{"formula": "CoSi2(110)/FeP2(010) interface", "xc": "ML-r2SCAN+rVV10", "remark": "this method failed a lab check", "work of separation [J/m2]": 2.51}
{"formula": "Zr5Si3(10-10)/MoP(10-10) interface", "xc": "ML-r2SCAN+rVV10", "remark": "this method failed a lab check", "work of separation [J/m2]": 4.05}
{"formula": "a-Mg16.7Ta15.3Si4.4O63.6", "xc": "an ML model of a learned potential", "dens. [g/cm³]": 5.41}
{"formula": "TiZr3O8", "sg": "No. 1", "case": "interstitial Zr", "xc": "ML-r2SCAN with HSE06 band edges", "remark": "further charges may be stable", "donor level (+/0) above Ev [eV]": 3.91}
{"formula": "La2ScAlO6", "sg": "No. 14", "case": "Mg dopant on a La site, in the growth limit that most favours this defect", "xc": "ML-r2SCAN with HSE06 band edges", "remark": "further charges may be stable", "defect formation enthalpy with the Fermi energy at midgap [eV]": 0.73}
{"formula": "PtAuPb", "sg": "No. 63", "case": "(010) facet", "xc": "an ML model of the study of adsorption in HSE06+D4 (starting from r2SCAN's structures)", "HSE06+D4 adsorption energy of carbon [eV]": 4.58}
{"formula": "Rb2Pd3Se4", "sg": "No. 70", "case": "F dopant on a Se site", "xc": "ML-HSE06 hybrid DFT", "remark": "further charges may be stable", "donor level (+/0) above Ev [eV]": 0.77}
{"formula": "NaMgScTe3", "sg": "No. 150", "xc": "ML-r2SCAN+rVV10", "remark": "without LO-TO splitting", "ω_max(Γ) [cm⁻¹]": 278}